Throughout this document, values are a machine-learned model's estimates of what the named functional would produce, not calculations or measurements. Some random noise has been added.

ML-predicted HSE06 puts the pair binding strength (energy by which the neutral pair lies below its separate neutral constituents) for CdTe containing substitutional Bi on the Cd site and the H interstitial as nearest neighbours at 1.6 eV.
The pair dissociation energy (energy needed to split the neutral pair into isolated neutral defects) obtained with ML-predicted HSE06 for the Li_Si substitutional defect and P at a site normally held by N on neighbouring sites in β-Si3N4 is 4.4 eV.
The entry for an empty Zr lattice site immediately neighbouring B on the Zr sublattice in HfZrO4 records the ML-predicted HSE06 pairing energy (isolated neutral defects minus neutral pair, positive if bound) as 0.3 eV.
Within ML-predicted HSE06, the neutral-pair binding energy for the first-neighbour pair formed by Na at an interstitial site and Sr on the Be sublattice in wurtzite BeO comes to 1.1 eV.
When Co at a site normally held by Mg and Ge at a site normally held by Mg in adjacent positions in the MgO lattice is treated with ML-predicted HSE06, the binding energy (energy released when two neutral defects form a neutral pair) is 1.70 eV.
Question: For the Na_Mo substitutional defect directly beside As on the Mo sublattice in monolayer MoSe2 (remark: all defects neutral), what is the pair binding energy in ML-predicted HSE06? Answer: about 0.95 eV.
The ML-predicted HSE06 data give the pair stabilization energy (energy saved by combining two neutral defects into a neutral complex) for a vacancy on the Hf sublattice in HfO2 (P21/c) after capturing interstitial N as 5.2 eV.
The ML-predicted HSE06 prediction for the pair stabilization energy (energy saved by combining two neutral defects into a neutral complex) of a complex of a single Al adatom and O at a site normally held by Se at nearest-neighbour separation in monolayer WSe2 is 1.4 eV.
Note on a complex of N at an interstitial site and the Ni interstitial at nearest-neighbour separation in Sc2O3 (remark: all defects neutral): defect-pair binding energy with ML-predicted HSE06 is about 4.2 eV.
Question: For the nearest-neighbour configuration of an interstitial Sc atom and the N interstitial in SrTiO3 (I4/mcm), what is the pair binding energy (energy of the isolated neutral defects minus that of the neutral pair) in ML-predicted HSE06? Answer: 3.9 eV.
Result for the nearest-neighbour pair of interstitial Al and Cr at an interstitial site in AlN (P63mc), ML-predicted HSE06 level, pairing energy (isolated neutral defects minus neutral pair, positive if bound): 0.50 eV.
With the ML-predicted HSE06 functional, the binding energy (drop in energy from two distant neutral defects to one neutral pair) for the 1NN complex of an extra F atom between lattice sites with one Ag atom in place of a host Ti atom in SrTiO3 (I4/mcm) works out to 0.8 eV.
